compound & symmetry & functional & intrinsic resistivity at 300 K [μΩ·cm] \\
\hline
Ba₃CuSb₃ & C2/m & ML-DFT-r2SCAN & 129 \\
MgTi₂₀Pd₃N₅ & P1̄ & ML-DFT-r2SCAN & 114 \\
C2Ag2B & P2/m & ML-DFT-r2SCAN & 8.2 \\
V₃In₁₈B₃CS₂ & Pmn2₁ & ML-DFT-PBEsol & 81 \\
HfBeBSi & P3̄m1 & ML-DFT-r2SCAN & 25.5 \\
SiBa₂Rh & R3m & ML-DFT-PBEsol & 52 \\
ScNiAs₂ & P4/nmm & ML-DFT-r2SCAN & 43.1 \\
Zr2AlN & P63/mmc & ML-DFT-r2SCAN & 24.1 \\
Rb₂KPt₉Hg₆ & P6/mmm & ML-DFT-r2SCAN & 20.1 \\
TaVBCN & P4mm & ML-DFT-PBEsol & 21.0 \\
ZrMg₂Pd & Cmcm & ML-DFT-r2SCAN & 41.7 \\
Na3Ca3Ga8Bi8Sb6 & R-3m & ML-DFT-r2SCAN & 93 \\
MgBiIr₈S₁₆ & P4/mmm & ML-DFT-r2SCAN & 158 \\
Y2Ni5Ru4 & C2/m & ML-DFT-r2SCAN & 66 \\
La₃Ag₂Ni₂Si₄ & Immm & ML-DFT-r2SCAN & 58 \\
MgPd2Sb2 & P4/mmm & ML-DFT-PBEsol & 25.7 \\
Sc₅Si₈Pd₉Au₃ & R3̄ & ML-DFT-r2SCAN & 64 \\
MgInBi2 & P4/mmm & ML-DFT-r2SCAN & 27.5 \\
Sr2Ga6Si3Ru3 & P-3m1 & ML-DFT-r2SCAN & 48 \\
Er₄AlS₂ & Cmcm & ML-DFT-PBEsol & 88 \\
Pr₈MgGe₇Os₈ & P4/nmm & ML-DFT-r2SCAN & 105 \\
Pt₃Zn₇ & Im3̄m & ML-DFT-r2SCAN & 12.3 \\
Y₃AsN & Cmmm & ML-DFT-r2SCAN & 70 \\
Lu₄MgZn₂GaB₁₆ & R3 & ML-DFT-r2SCAN & 14.9 \\